Values estimated by a neural network (not calculations).

ML-r2SCAN gives tetragonal InTi3Sc2Hf12N6 (space group I4_1/amd, no. 141) a shear modulus of 91 GPa.

ML-r2SCAN with HSE06's shift predicts that BiAsS glass (atomic ratio Bi:As:S = 43:28:29) (remark: a learned potential made the glass; this method failed a lab check) has a predicted Eg (Tauc) of 0.84 eV.

ML-r2SCAN+rVV10 gives monoclinic SnSc2Rb2S6 (space group C2/m, no. 12) an effective mass of electrons of 0.78 mₑ.

an ML model of a learned potential gives Sr12.8Ti12.8Si12O62.4 glass a density of 3.74 g cm⁻³.

ML-r2SCAN+rVV10 gives rhombohedral VHTeSe (space group R3m, no. 160) an effective mass of electrons of 0.84 mₑ.

ML-r2SCAN+rVV10 gives Sn13.7W8.8Si7.9O69.6 glass (remark: a learned potential made the glass) a formation energy per atom of -2.15 eV per atom.

ML-r2SCAN gives Ga–Ca–O–N glass (35.9 at.% Ga, 6.3 at.% Ca, 53.2 at.% O and 4.6 at.% N) (remark: a learned potential made the glass) a zero-frequency dielectric constant of 11.7.

ML-r2SCAN predicts that orthorhombic Sc4Sb3Se (space group Cmmm, no. 65) has a ρ(300 K) of 22.4 μΩ cm.

ML-r2SCAN predicts that Al28.2Ta8.4O63.4 glass (remark: a learned potential made the glass) has a zero-frequency dielectric constant of 10.8.

ML-r2SCAN+rVV10 with HSE06 band edges predicts that CuGaSe2 (101) with a SnF4 (001) overlayer has a VBO (SnF4 − CuGaSe2) of -5.08 eV.

ML-r2SCAN predicts that monoclinic CaSrNa2Br3Cl3 (space group P2_1, no. 4) has a K0 of 23.3 GPa.

ML-r2SCAN with HSE06 band edges gives Mg substituting for Al (MgAl) in rhombohedral alumina (space group R-3c, no. 167) (remark: further charges may be stable) an E(0/-) - E_VBM of 1.39 eV.

ML-r2SCAN+rVV10 with HSE06 band edges gives Al (111) on a Sr-terminated orthorhombic perovskite-structured SrSnO3 (010) substrate an Ec − EF at the interface of -0.21 eV.

ML-HSE06 + SOC predicts that the interface of AlAs1−xSbx (x = 0.5625) with GaAs1−xSbx (x = 0.9375) on a (001) InAs substrate (remark: this method failed a lab check) has a VBO (AlAs0.4375Sb0.5625 − GaAs0.0625Sb0.9375) of -0.59 eV.

ML-HSE06 gives hexagonal Bi2Sc2Hf5Ba5O15 (space group P6_3/mmc, no. 194) a high-frequency dielectric constant of 6.03.

ML-r2SCAN+U predicts that monoclinic Cu4Sm3CaO12 (space group Pm, no. 6) has an unscreened plasma frequency of 1.68 eV.

ML-HSE06 predicts that trigonal Be3ZnSe4 (space group P31m, no. 157) has a high-frequency dielectric constant of 5.66.

ML-r2SCAN gives CoAl on Si(001), with segregated In an interface energy E_int of 0.99 J/m2.

ML-r2SCAN predicts that cubic Ni4CuGd (space group F-43m, no. 216) has a predicted energy band gap of 0.00 eV.

ML-r2SCAN with HSE06 band edges predicts that Nb substituting for vanadium (Nb_{V}) in monoclinic magnesium metavanadate (space group C2/m, no. 12) (defect formation energy minimized over growth conditions) (remark: further charges may be stable) has a formation energy with the Fermi level at midgap of 1.33 eV.

an ML model of a dielectric-dependent hybrid + SOC gives PbZr0.75Sn0.25O3/Ba0.5Sr0.5HfO3 on BaSnO3(001) (remark: this method failed a lab check) a VBO (PbZr0.75Sn0.25O3 − Ba0.5Sr0.5HfO3) of 1.07 eV.

ML-r2SCAN gives Na8Y2TiS9 (space group P63cm) a mean κ_lat at 300 K with no phonon–isotope scattering (r2SCAN phonon BTE) of 1.43 W m⁻¹ K⁻¹.

ML-r2SCAN predicts that orthorhombic AlInY2Er2La2 (space group Fmm2, no. 42) has a K0 of 46.6 GPa.

ML-r2SCAN predicts that the (001) surface of NaNd2Al7C7 (space group P-1) (remark: 4f levels left out) has an ionisation energy of 1.91 eV.

ML-r2SCAN+rVV10 gives BL Ta2PtSe6 (remark: this method failed a lab check) an ideal work of separation of 0.343 J/m2.

ML-RPBE gives the (100) surface of Sc4GeS3 (space group I4/mmm) a DFT (RPBE) adsorption energy for N* of 0.23 eV.

ML-HSE06 predicts that a (210)-oriented surface of tetragonal IrAlMgCa3Se7 (space group P4_2, no. 77) (from the bulk band edges) has an ionisation energy of 5.46 eV.

ML-r2SCAN+rVV10 gives BL HgCdAsBr (remark: this method failed a lab check) an ideal work of separation of 0.356 J/m2.

ML-r2SCAN+rVV10 gives amorphous Zn33Sn23In23Al21 oxide (remark: a learned potential made the glass) a formation energy per atom of -2.02 eV per atom.

ML-r2SCAN+rVV10 predicts that single-layer α-In2Se3 (octahedral In down)/Co (10-10) has a Wad (unrelaxed) of 3.11 J/m2.

ML-r2SCAN predicts that rhombohedral Y6Sr7TeF30 (space group R-3, no. 148) has a shear modulus of 44.9 GPa.

ML-r2SCAN gives N-doped Al at 900 K a Gibbs energy of GB segregation of -0.31 eV.